Values estimated by a neural network.

1. Ba2La6C3O6 [P-31m]: ML-r2SCAN G-modulus 43.5 GPa
2. Pt12Al7GeSb4 [P-6m2]: ML-r2SCAN G-modulus 52 GPa